ML-HSE06 predicts that the (103) surface of K2PtSe2 (Immm) (from the bulk band edges) has an ionization energy of 4.66 eV.
ML-HSE06 predicts that a (010) slab of Fr2Fe(SO4)2·6H2O (P2_1/c, #14) (from the bulk band edges) has an ionization energy of 4.95 eV.
ML-HSE06 predicts that a (20-1) slab of RhTeAt (C2/m, #12) (from the bulk band edges) has an ionization energy of 5.10 eV.
ML-r2SCAN gives a (10-11) slab of BaIr2As2 (P3_221, #154) (from the bulk band edges) an ionization energy of 3.73 eV.
ML-r2SCAN gives a (113) slab of LaTiClF6 (P4/nmm, #129) (from the bulk band edges) an ionization energy of 8.43 eV.
ML-HSE06 predicts that a (001) slab of copper(II) orthoarsenate (P-1, #2) (from the bulk band edges) has an ionization energy of 8.15 eV.
ML-HSE06 gives a (12-2) slab of Zr3(MnO4)4(O2)2 (P-1, #2) (from the bulk band edges) an ionization energy of 8.78 eV.
ML-HSE06 predicts that the (100) surface of SrAu2O4 (I41/a) (from the bulk band edges) has an ionization energy of 7.09 eV.
ML-HSE06 predicts that a (10-11) slab of Y2Ti4O11 (R-3c, #167) (from the bulk band edges) has an ionization energy of 7.95 eV.
ML-HSE06 predicts that the (1-12) surface of Y2MoO5(O2) (P-1) (from the bulk band edges) has an ionization energy of 7.65 eV.
ML-HSE06 predicts that a (100) slab of TbBiO3 (Pnma, #62) (from the bulk band edges) (remark: 4f levels left out) has an ionization energy of 5.98 eV.
ML-r2SCAN predicts that a (021) slab of lanthanum dicyanamide (Cmcm, #63) (from the bulk band edges) has an ionization energy of 7.23 eV.
ML-HSE06 predicts that a (100) slab of AuNO3 (P-1, #2) (from the bulk band edges) has an ionization energy of 7.18 eV.
ML-HSE06 predicts that a (10-10) slab of AuSbS2 (P3_121, #152) (from the bulk band edges) has an ionization energy of 5.71 eV.
ML-HSE06 predicts that a (010) slab of La3UO7 (Cmcm, #63) (from the bulk band edges) has an ionization energy of 4.42 eV.
ML-HSE06 predicts that a (010) slab of BaSrTiSe4 (P2_1/m, #11) (from the bulk band edges) has an ionization energy of 6.26 eV.